Surrogate-model predictions

Calculations on Pnma LaLuO3(100) on F-43m VFeSb(110) with estimated r2SCAN+rVV10 yield an ideal work of separation of 2.1 J/m2. Calculations on a Ru(0001)/Ca-terminated CaSnO3(010) (orthorhombic perovskite structure) stack with estimated r2SCAN+rVV10 (remark: this method failed a lab check: a work of adhesion's change between two substrates) yield an ideal work of separation of 1.2 J/m2. Calculations on Pm-3n W(111) on P63/mmc Pr(0001) with estimated r2SCAN+rVV10 yield an ideal work of separation of 3.6 J/m2. Calculations on a TiSi2(010) [Fddd]/Bi2Ru2O7(111) junction with estimated r2SCAN+rVV10 yield an ideal work of separation of 3.2 J/m2. With estimated r2SCAN+rVV10, we obtain for a TiRe(111)/In(101) junction an ideal work of separation of 3.2 J/m2. Calculations on a tetragonal HfO2(101)/4H SiC(0001)A junction with estimated r2SCAN+rVV10 yield an ideal work of separation of 2.4 J/m2. With estimated r2SCAN+rVV10, we obtain for Pm-3m AuZn(110) on Fd-3m LaMg2(110) an ideal work of separation of 2.6 J/m2. With estimated r2SCAN+rVV10, we obtain for a cubic GeTe(110)/PtP2(110) junction an ideal work of separation of 1.8 J/m2. Calculations on a Pt3Ge(101)/HfIr3(110) junction with estimated r2SCAN+rVV10 yield an ideal work of separation of 4.3 J/m2. With estimated r2SCAN+rVV10, we obtain for a CrO2(100)/MgGeAs2(001) junction (remark: this method failed a lab check: work of separation) an ideal work of separation of 1.3 J/m2. With estimated r2SCAN+rVV10, we obtain for a HfSi(110)/NiSi2(110) junction an ideal work of separation of 2.6 J/m2. Calculations on a NiSi2(110)/GeSe(001) junction with estimated r2SCAN+rVV10 (remark: this method failed a lab check: work of separation) yield an ideal work of separation of 0.7 J/m2. Calculations on a Ta(110)/MgGa2O4(001) (spinel structure) stack with estimated r2SCAN+rVV10 (remark: this method failed a lab check: a work of adhesion's change between two substrates) yield an ideal work of separation of 1.8 J/m2. Calculations on a NiGe(001)/Co2MnGe(111) junction with estimated r2SCAN+rVV10 yield an ideal work of separation of 3.7 J/m2. With estimated r2SCAN+rVV10, we obtain for F-43m TaRuSb(110) on Fm-3m NaBr(110) an ideal work of separation of 0.8 J/m2. With estimated r2SCAN+rVV10, we obtain for P-6m2 MoP(10-10) on Fm-3m HoAs(100) an ideal work of separation of 1.3 J/m2. With estimated r2SCAN+rVV10, we obtain for a Zr2InN(10-10)/Pd20Te7(11-20) junction an ideal work of separation of 2.4 J/m2. Calculations on Fd-3m LaPt2(100) on R-3m CaCN2(01-12) with estimated r2SCAN+rVV10 (remark: this method failed a lab check: work of separation) yield an ideal work of separation of 1.1 J/m2. With estimated r2SCAN+rVV10, we obtain for a TiB(210)/BiOCl(001) junction (remark: this method failed a lab check: work of separation) an ideal work of separation of 0.7 J/m2. Calculations on Re(0001) on VB(101) (CrB structure) with estimated r2SCAN+rVV10 (remark: this method has passed no lab check, and failed one on pairs that react) yield an ideal work of separation of 4.8 J/m2. Calculations on Ba(110) on TaSi2(10−11) (C40 structure) with estimated r2SCAN+rVV10 (remark: this method has passed no lab check, and failed one on pairs that react) yield an ideal work of separation of 2 J/m2. With estimated r2SCAN+rVV10, we obtain for P4mm BaTiO3(210) on F-43m AlAs(110) an ideal work of separation of 1 J/m2. With estimated r2SCAN+rVV10, we obtain for Fm-3m NiO(100) on P63mc ZnO(10-10) an ideal work of separation of 1.2 J/m2. With estimated r2SCAN+rVV10, we obtain for a MoB(001)/PdSi(111) junction an ideal work of separation of 3.2 J/m2. With estimated r2SCAN+rVV10, we obtain for P42/mmc PtS(101) on P-3m1 SrMg2N2(10-11) an ideal work of separation of 1.3 J/m2. Calculations on Pm-3n Nb3Pt(100) on Pm-3m FeNi3(100) with estimated r2SCAN+rVV10 yield an ideal work of separation of 5 J/m2. Calculations on a K(110)/Si3Ge(110) [diamond structure (100)] junction with estimated r2SCAN+rVV10 (remark: this method failed a lab check: work of separation) yield an ideal work of separation of 1.5 J/m2. Calculations on an Ag3Sn(001)/CoPt(001) junction with estimated r2SCAN+rVV10 yield an ideal work of separation of 2.9 J/m2. Calculations on a GaF3(10-14)/BeSiN2(010) junction with estimated r2SCAN+rVV10 yield an ideal work of separation of 2.4 J/m2. Calculations on a ScB12(100)/GeSe(001) junction with estimated r2SCAN+rVV10 (remark: this method failed a lab check: work of separation) yield an ideal work of separation of 1.2 J/m2. With estimated r2SCAN+rVV10, we obtain for a Ca3BiN(100)/CaTe(100) junction an ideal work of separation of 0.7 J/m2. With estimated r2SCAN+rVV10, we obtain for a NiSi(011)/Sr2NI(10-11) junction (remark: this method failed a lab check: work of separation) an ideal work of separation of 0.8 J/m2.